Rough figures, taken from calculations and perturbed at random.

Approximate hybrid DFT (HSE06) | the Al_Hf-Al_Hf associate in monoclinic hafnium dioxide (remark: the host may rearrange around Al_Hf–Al_Hf(+2); a lower state of Al_Hf–Al_Hf(+2) may be missing) | trap depth Ec − Et (2+/0) | 5.44 eV
Evaluating the trap depth Ec − Et (+/0) for C on Al's site next to Mg on Al's site in α-Al2O3 (R-3c) with approximate hybrid DFT (HSE06) gives about 7.50 eV.
For the V_N-Sc_Ga associate in wurtzite gallium(III) nitride, we find the approximate hybrid DFT (HSE06) trap depth Ec − Et (0/-) to be about -0.2 eV.
Approximate hybrid DFT (HSE06) trap depth Ec − Et (+/-) for the point defect N_O in ordered Hf0.5Zr0.5O2 (Pc, no. 7, ordered arrangement of the alloy atoms): 4.28 eV.
The trap depth Ec − Et (+/0) for the O_N-Al_Si associate in sinoite (disilicon dinitride oxide), according to approximate hybrid DFT (HSE06), is 6.8 eV.
According to approximate hybrid DFT (HSE06), the trap depth Ec − Et (2-/3-) for Be on Ga's site next to a vacancy of Ga in zinc-blende GaSb (F-43m) equals 0.16 eV.
Q: What is the approximate hybrid DFT (HSE06) trap depth Ec − Et (0/-) for B vacancy in cubic BAs (F-43m)? A: 0.77 eV.
The trap depth Ec − Et (-/3-) that approximate hybrid DFT (HSE06) assigns to the Mg_Al-Ga_Al associate in α-aluminium oxide (remark: some electrons of Ga_Al–Mg_Al(-3) may be the host's own) is 0.48 eV.
Approximate hybrid DFT (HSE06) puts the trap depth Ec − Et (2-/4-) for the V_Hf-Ti_Hf associate in zircon-type hafnium orthosilicate (remark: Ti_Hf–v_Hf(-4) may not be converged) at about 4.8 eV.
Going by approximate hybrid DFT (HSE06), the trap depth Ec − Et (+/0) for the F_O-Cl_O associate in monoclinic zirconium oxide should be about -0.04 eV.
Note that the approximate hybrid DFT (HSE06) trap depth Ec − Et (2+/0) for the W_Hf-Ca_Hf associate in monoclinic hafnium dioxide (P21/c, no. 14) (remark: the host may rearrange around Ca_Hf–W_Hf(+2)) is about 5.17 eV.
For reference, the approximate hybrid DFT (HSE06) trap depth Ec − Et (0/2-) for the Zn_Ga-O_As associate in zinc-blende gallium(III) arsenide (remark: the host may rearrange around O_As–Zn_Ga(-2); at or just beyond a band edge in HSE06) is -0.07 eV.
Our approximate hybrid DFT (HSE06) estimate of the trap depth Ec − Et (-/2-) for the Nb_Zr-Cl_O associate in monoclinic zirconium oxide is about 0.5 eV.
[approximate hybrid DFT (HSE06)] The trap depth Ec − Et (-/2-) for the Zn_Al-Hf_Al associate in corundum (aluminium oxide) (remark: Hf_Al–Zn_Al(-2) is lower with its parts further apart) is 1.11 eV.
Approximate hybrid DFT (HSE06) | P on In's site next to Sn on In's site in zinc-blende InP (F-43m) | trap depth Ec − Et (2+/+) | 0.87 eV
Within approximate hybrid DFT (HSE06), the trap depth Ec − Et (+/0) for the Mg_B-C_B associate in c-boron nitride comes to 6.04 eV.
